# Machine-learning estimates for materials that may not exist

Crystal; Symmetry; Case; Theory; Remark; Result
BaSe3(100) (P-421m) deposited on Bi2Se3(0001) (R-3m); -; -; ML-r2SCAN+rVV10 with HSE06 band edges; -; hole barrier from BaSe3 into Bi2Se3 -0.14 eV
CoGeRuO6; P-31c; -; ML-r2SCAN+U; without LO-TO splitting; top zone-centre optical mode 706 cm-1
MoZr4Sc3N8; I4/mmm; -; ML-r2SCAN meta-GGA; -; predicted band gap Eg 0.00 eV
LiNaO; P63/mmc; (0001) surface plane, from the bulk band edges; ML-r2SCAN meta-GGA; -; ionization energy 2.35 eV
Pd15CuSe16; Fmmm; -; ML-r2SCAN meta-GGA; -; compression modulus 96 GPa
Ti26Zr13Si2Ge4; P4/mmm; (0 0 1) surface plane; an ML model of the study of adsorption in HSE06+D4 (starting from r2SCAN's structures); -; Cl adsorption energy (HSE06+D4) -3.08 eV
Cd2HgTeSe2; Cc; point defect Vac_{Hg}; ML-r2SCAN with HSE06 band edges; further charges may be stable; (0/-1) level relative to the valence band maximum 0.31 eV
CaTa4O11(11-20) (P6322) deposited on Ge(100) (Fd-3m); -; -; ML-r2SCAN+rVV10 with HSE06 band edges; -; hole barrier from CaTa4O11 into Ge -3.92 eV
Cr6Na11H2F27; P-62c; -; ML-HSE06 hybrid DFT; -; predicted band gap Eg 5.31 eV
Al2Zn3GeSe4; C2; (1 1 2) surface plane; ML-r2SCAN+rVV10; -; E_surf 0.68 J m⁻²
La0.5Y0.5Ga0.25Sc0.75O3/CaZr0.75Ti0.25O3 on Ca0.5Pb0.5SnO3(001); -; -; an ML model of a dielectric-dependent hybrid + SOC; this method failed a lab check; electron barrier from La0.5Y0.5Ga0.25Sc0.75O3 into CaZr0.75Ti0.25O3 -1.84 eV
Os16Sc8Tb7Sr; P3m1; (0001) surface plane; ML-r2SCAN meta-GGA; -; work function Φ 2.55 eV
Ag5Hf2NaP4O17; Ibam; -; ML-HSE06 hybrid DFT; -; high-frequency relative permittivity 3.27
Ba4HoSc3Sn4O2; I4/mmm; (001) surface; ML-r2SCAN+rVV10; -; work function Φ 1.84 eV
SiO2/HfO2 (amorphous, oxide dipole layer with In/Sm = 75/25); -; -; ML-r2SCAN meta-GGA; "a learned potential made the glass; this method failed a lab check; the HfO2 is largely crystalline"; gate threshold voltage shift -0.240 V
CaLaN4; P4/mmm; neutral N vacancy, N-rich; ML-r2SCAN meta-GGA; -; ΔEf 0.68 eV
TiS3 monolayer/W(110) interface; -; -; ML-r2SCAN+rVV10 with HSE06 band edges; this method failed a lab check; Schottky barrier Φn -0.06 eV
MoNaP2O7; P21/c; point defect Vac_{O}^{0}, O-rich conditions; ML-r2SCAN+U; -; ΔEf 4.57 eV
SrxPb1−xSnO3 (x = 0.5)–SrZrxTi1−xO3 (x = 0.75) heterointerface (substrate: PbZr0.75Ti0.25O3(001)); -; -; an ML model of a dielectric-dependent hybrid + SOC; this method failed a lab check; electron barrier from Sr0.5Pb0.5SnO3 into SrZr0.75Ti0.25O3 0.73 eV
film of Zn(0001) on orthorhombic perovskite-structured YAlO3(100); -; -; ML-r2SCAN+rVV10 with HSE06 band edges; -; Schottky barrier Φn 3.03 eV
Hf9Cs12Se14S28; R-3; (21-34) surface plane; ML-r2SCAN+rVV10; -; ionization energy 4.21 eV
Bi5MgSbO12; Pmm2; -; ML-r2SCAN meta-GGA; -; ε(0) 38.5
AlxGa1−xN (x = 0.375)–InxAl1−xN (x = 0.125) heterointerface (substrate: GaN(0001)); -; -; ML-HSE06 + SOC; this method failed a lab check; electron barrier from Al0.375Ga0.625N into In0.125Al0.875N 0.20 eV
Cu2NaAsS4; Pmn21; -; ML-r2SCAN meta-GGA; -; compression modulus 54 GPa
CaSi2O2; P-3m1; -; ML-r2SCAN meta-GGA; -; compression modulus 101 GPa
interface between Ru and GaSb(110); -; -; ML-r2SCAN meta-GGA; -; interfacial energy σ 1.08 J m⁻²
film of Ir(001) on B-terminated CuAl2-structured Ta2B(001); -; -; ML-r2SCAN+rVV10; this method failed a lab check; work of separation 5.94 J m⁻²
La3SrSi4; Imm2; (1 3 2) surface plane; ML-r2SCAN+rVV10; -; E_surf 0.99 J m⁻²
amorphous S64Sb26Si10; -; -; an ML model of a learned potential; -; volumetric mass density 3.22 g/cc
WTbO4Br; P-1; -; ML-r2SCAN meta-GGA; -; electron effective mass 1.61 m₀
K2Ca3Rh9Si7; P4/mbm; (211) surface; ML-r2SCAN+rVV10; -; E_surf 1.19 J m⁻²
ZrSe3 monolayer/RuO2(110) interface; -; -; ML-r2SCAN+rVV10 with HSE06 band edges; this method failed a lab check; Schottky barrier Φn 0.58 eV